Formula	Space group	Case	Method	Defect formation energy [eV]
gold silver nitride (AuAgN$_{2}$)	P4/mmm, #123	neutral vacant Au site, μ_Au at the Au-rich limit	ML-r²SCAN	0.51
nickel tin selenide (Ni$_{3}$Sn$_{2}$Se$_{2}$)	R-3m, #166	neutral vacant Ni site, μ_Ni at the Ni-rich limit	ML-r²SCAN	0.50
Na14Al2Ga14Se24S7	P4/mmm	neutral Se vacancy, Se-rich	ML-r2SCAN+rVV10	2.01
Fe2Ti2O7	C2/m	neutral O vacancy, O-rich	ML-HSE	4.01
zinc aluminum chromium oxide (Zn$_{8}$Al$_{15}$CrO$_{32}$)	R-3m, #166	neutral vacant Al site, μ_Al at the Al-rich limit	ML-r²SCAN	10.87
Ba6TaTeWN4	P4/nmm	neutral Ta vacancy, Ta-rich	ML-r²SCAN	3.70
RbZrNi intermetallic	Cmcm, #63	neutral vacant Ni site, μ_Ni at the Ni-rich limit	ML-r²SCAN	1.28
niobium germanide (Nb$_{3}$Ge)	Pm-3n, #223	neutral vacant Nb site, μ_Nb at the Nb-rich limit	ML-r²SCAN	1.74
SiTa$_{3}$S$_{6}$	P6$_{3}$/mcm, #193	neutral vacant Ta site, μ_Ta at the Ta-rich limit	ML-r²SCAN	4.12
Y$_{3}$B$_{5}$Pd$_{3}$Au$_{6}$	I4/mcm, #140	neutral vacant B site, μ_B at the B-rich limit	ML-r²SCAN	0.43
tantalum titanium silicide (Ta$_{2}$TiSi)	Fm-3m, #225	neutral vacant Ti site, μ_Ti at the Ti-rich limit	ML-r²SCAN	0.92
titanium rhodium phosphide (TiRhP)	Pnma, #62	neutral vacant Rh site, μ_Rh at the Rh-rich limit	ML-r²SCAN	1.98